Rough figures, taken from calculations and perturbed at random.

Result for diffusion of the As(N)-V(N) complex in BN (F-43m, zinc-blende, q=+1), approximate HSE06 level, ΔEm for 3D migration: about 7.56 eV.
Q: What is the approximate HSE06 ε(1+/0) − Ev for a nearest-neighbor Ca(Al)–Si(Al) pair in α-Al₂O₃? A: 0.9 eV.
Result for the interface of In₀.₁₂₅Ga₀.₈₇₅As with GaAs₀.₆₂₅P₀.₃₇₅ on GaAs(001), approximate HSE06 + spin-orbit coupling level, valence band offset Ev(first layer) − Ev(second layer): 0.1 eV.
In approximate r2SCAN (VASP, relaxed), the electron injection barrier shift associated with the carbon dopant replacing silicon at film site 11, next to 7 Ti and 2 Si atoms, in sample 7 of an amorphous Ti₀.₅₀Si₀.₅₀ contact to silicon is about 0.00 eV.
The short answer is that the approximate r2SCAN+rVV10 with HSE06 band edges valence band offset Ev(bottom layer) − Ev(top layer) for the 2D heterostructure AlOCl/InOBr (remark: this method failed a lab check: barrier for holes) is about 1.71 eV.
Modelling a cubic InAs(100)/sodalite-type Ca₄Al₆O₁₃(100) heterostructure with approximate r2SCAN+rVV10 with HSE06 band edges, one finds that the valence band offset Ev(film) − Ev(substrate) is 3.12 eV.
Using approximate HSE06, we find that the metastable Ec − ε(5+/4+) for a nearest-neighbor C(O)–Hᵢ pair in monoclinic O₂Zr (remark: C_O–H_i(+5) may not be converged) is about 2.79 eV.
If you need the ε(2+/1+) − Ev for Y vacancy in cubic Y2O3 (Ia-3) (remark: the host may rearrange around v_Y(+2); the host may rearrange around v_Y(+1); a lower state of v_Y(+2) may be missing), approximate PBE0 gives about 1.6 eV.
The value we adopt for the approximate HSE06 max. ETS over solute jumps of diffusion of the N(O)-V(O) complex in O₂Si (P3₂21, α-quartz, q=+1) (remark: r2SCAN's barrier changed by -0.33 eV from the smaller supercell to the larger, so it may not be converged in the cell's size; In r2SCAN a form with the empty site further from the guest, or the host further rearranged, lies up to 1.1 eV below the lowest compact form; The r2SCAN search in 72 sites also met a path whose top is at only about 3.4 eV) is about 4.42 eV.
The approximate r2SCAN prediction for the E(solute at interface) − E(solute in bulk GaN) of substitutional Sn on the Ga or In site at the In₀.₂₅Ga₀.₇₅N/GaN(0001) heterointerface (2.85×10¹⁴ atoms/cm²) is about -0.25 eV.
The Eb (neutral pair from neutral constituents, positive means attraction) that approximate HSE06 assigns to a nearest-neighbor Si(Al)–Zr(Al) pair in wurtzite AlN (P6₃mc) is 0.96 eV.
Here the conduction band offset Ec(second layer) − Ec(first layer) for the interface of LaIn₀.₂₅Lu₀.₇₅O₃ with LaScO₃ on LaScO₃(001) (remark: this method failed a lab check: barrier for electrons) is given by approximate dielectric-dependent hybrid + spin-orbit coupling as -0.6 eV.
